Estimates for ideal, clean interfaces

At the surrogate r2SCAN+rVV10 level, a NaCl-type TbTe(100)/cubic Ge(100) stack (remark: this method failed a lab check: work of separation) shows a work of separation of 1.15 J m-2.